Estimates for ideal, clean interfaces

| Formula | Functional | Remark | Result |
|---|---|---|---|
| P63/mmc Ti(0001) on Fd-3m Si(100) | estimated r2SCAN+rVV10 | this method failed a lab check: work of separation | separation work 3.68 J/m^2 |
| IrO2(101) (P4_2/mnm)/InS(010) (Pnnm) interface | estimated r2SCAN+rVV10 | this method failed a lab check: work of separation | separation work 2.04 J/m^2 |
| WC(10-10) (P-6m2)/InSe(0001) (P6_3/mmc) interface | estimated r2SCAN+rVV10 | this method failed a lab check: work of separation | separation work 0.31 J/m^2 |
| Gd2BiO2(101) (I4/mmm)/Ni3N(0001) (P6_322) interface | estimated r2SCAN+rVV10 | - | separation work 1.96 J/m^2 |
| Ag2SiO3(011) (P2_12_12_1)/MgF2(100) (P4_2/mnm) interface | estimated r2SCAN+rVV10 | - | separation work 0.75 J/m^2 |
| TiAl-terminated antiperovskite-structured Ti3AlN(111) with a Ni(001) overlayer | estimated r2SCAN+rVV10 | this method has passed no lab check, and failed one on pairs that react | ideal work of separation (W_sep) 5.14 J/m^2 |
| Pm-3m TiRe(111) on C2/m AlNbO4(110) | estimated r2SCAN+rVV10 | this method failed a lab check: work of separation | separation work 2.34 J/m^2 |
| ZrH2(101) (I4/mmm)/BAs(111)B (F-43m) interface | estimated r2SCAN+rVV10 | this method failed a lab check: work of separation | separation work 2.17 J/m^2 |
| Sc3InN(100) (Pm-3m)/Cu2ZnSiS4(110) (Pmn2_1) interface | estimated r2SCAN+rVV10 | this method failed a lab check: work of separation | separation work 1.24 J/m^2 |
| BeS(110) (F-43m)/BaBiO3(10-1) (C2/m) interface | estimated r2SCAN+rVV10 | - | separation work 1.6 J/m^2 |
| P4/nmm Ta2Se(001) on P63mc CdS(10-10) | estimated r2SCAN+rVV10 | this method failed a lab check: work of separation | separation work 0.39 J/m^2 |
| TaSe3(10-1) (P2_1/m)/Cs2PtCl6(111) (Fm-3m) interface | estimated r2SCAN+rVV10 | this method failed a lab check: work of separation | separation work 0.21 J/m^2 |
| R-3m NaN3(01-12) on P4/nmm TmOI(001) | estimated r2SCAN+rVV10 | - | separation work 0.21 J/m^2 |
| TiAl-terminated antiperovskite-structured Ti3AlN(001) with a Ce(001) overlayer | estimated r2SCAN+rVV10 | this method has passed no lab check, and failed one on pairs that react | ideal work of separation (W_sep) 2.37 J/m^2 |
| BaAg5(11-21) (P6/mmm)/LiPb(11-20) (R-3m) interface | estimated r2SCAN+rVV10 | - | separation work 1.11 J/m^2 |
| Rh2P(110) (Fm-3m)/ZnIn2Se4(001) (I-4) interface | estimated r2SCAN+rVV10 | this method failed a lab check: work of separation | separation work 1.5 J/m^2 |